Estimates for ideal, clean interfaces

With ML-estimated r²SCAN+rVV10, we obtain for BaNbO3(110) [Pm-3m] on AlInAs2(112) [P-4m2] [zincblende (110)] (remark: this method failed a lab check: work of separation) an ideal work of separation (W_sep) of 1.41 J/m². Calculations on KNiF3(100) [Pm-3m] on Al2O3(100) [C2/m] with ML-estimated r²SCAN+rVV10 yield an ideal work of separation (W_sep) of 1.57 J/m². Calculations on Os(0001) on Al2O3(11−20) (corundum structure) with ML-estimated r²SCAN+rVV10 (remark: this method failed a lab check: a work of adhesion's change between two substrates) yield a separation work of 1.51 J/m². With ML-estimated r²SCAN+rVV10, we obtain for Fe(110) [Im-3m] on Ba3V2O8(01-12) [R-3m] (remark: this method failed a lab check: work of separation) an ideal work of separation (W_sep) of 0.9 J/m². With ML-estimated r²SCAN+rVV10, we obtain for P-6m2 MoC(10-10) on P213 FeSi(110) (remark: this method failed a lab check: work of separation) an ideal work of separation (W_sep) of 4.1 J/m². Calculations on NiB(010) [Cmcm] on LaBr3(10-10) [P63/m] with ML-estimated r²SCAN+rVV10 (remark: this method failed a lab check: work of separation) yield an ideal work of separation (W_sep) of 0.36 J/m². With ML-estimated r²SCAN+rVV10, we obtain for TiH2(101) [I4/mmm] on AlNbO4(001) [C2/m] (remark: this method failed a lab check: work of separation) an ideal work of separation (W_sep) of 1.1 J/m². Calculations on ZnRh2O4(111) [Fd-3m] on RbAlF4(100) [P4/mbm] with ML-estimated r²SCAN+rVV10 yield an ideal work of separation (W_sep) of 1.02 J/m².